Estimated by a model fitted to DFT

Within ML-estimated r2SCAN+rVV10, cubic Cu₃Au (110)/B2 VTc (111) is found to have a separation work of 4.19 J/m2. Fm-3m Co2FeAl(111) on Fm-3m K2PdCl6(111) was studied in ML-estimated r2SCAN+rVV10 (remark: this method failed a lab check: work of separation), where its separation work equals 1.69 J/m2.